crystal	functional	electron Schottky barrier [eV]
In (101)/MgWO4 (−111) interface	ML-r²SCAN+rVV10 with HSE06 band edges	0.46